## C18Rb12F3OP [P21/c]
ML-r²SCAN+rVV10 results
predicted least direct gap: 2.0 eV

## orthorhombic NiAl2O4 [Pnma]
ML-r²SCAN+U results
predicted least direct gap: 3.7 eV

## monoclinic Na2TiHF7 [P2_1/m]
ML-HSE06 results
predicted least direct gap: 7.1 eV

## tetragonal Be4As2S [P4_2/nmc]
ML-r²SCAN+rVV10 results
predicted least direct gap: 1.2 eV

## C7H15NO3 [P-1]
ML-r²SCAN+rVV10 results
predicted least direct gap: 5.3 eV

## cubic Ca6PtO8 [Fm-3m]
ML-r2SCAN results
predicted least direct gap: 2.3 eV

## triclinic C8H20Br2W2O3Pt [P-1]
ML-r²SCAN+rVV10 results
predicted least direct gap: 2.4 eV

## monoclinic Cd4Si2O7Cl2 [P2_1/c]
ML-HSE06 results
predicted least direct gap: 3.9 eV

## rhombohedral Mg8ZnCd7Se8O8 [R3m]
ML-HSEsol results
predicted least direct gap: 1.6 eV

## orthorhombic InS2 [Ima2]
ML-r²SCAN+rVV10 results
predicted least direct gap: 1.3 eV

## Bi2Mg3Te2S4 [R-3m]
ML-HSE06 results
predicted least direct gap: 1.6 eV

## KNaZnTa2O7 [P21/c]
ML-HSE06 results
predicted least direct gap: 4.5 eV

## orthorhombic Sr2MgTe3 [Pnma]
ML-r²SCAN+rVV10 results
predicted least direct gap: 2.1 eV

## monoclinic Rb2Sr2NpO6 [C2/m]
ML-r2SCAN results
predicted least direct gap: 2.2 eV

## triclinic Cs3Rb2IO6 [P1]
ML-r2SCAN results
predicted least direct gap: 2.4 eV

## tetragonal BaMn2V2O8 [I4_1/acd]
ML-HSE06 results
predicted least direct gap: 3.5 eV

## tetragonal InAl5Sb2As4 [P-4m2]
ML-r²SCAN+rVV10 results
predicted least direct gap: 1.1 eV

## NaCa7Si3O12F3 [P31c]
ML-HSE06 results
predicted least direct gap: 6.4 eV

## rhombohedral Ti3TaO6 [R3]
ML-r²SCAN+U results
predicted least direct gap: 0.8 eV

## orthorhombic CoSnO3 [Ibca]
ML-HSE06 results
predicted least direct gap: 2.3 eV

## LaSbS3 [P212121]
ML-r2SCAN results
predicted least direct gap: 1.7 eV

## Co2Sb3O5Cl3 [P-1]
ML-HSE06 results
predicted least direct gap: 3.7 eV

## triclinic NiCoV4O12 [P1]
ML-HSE06 results
predicted least direct gap: 3.2 eV

## triclinic AlTl2Ge2Te5 [P-1]
ML-r²SCAN+rVV10 results
predicted least direct gap: 1.0 eV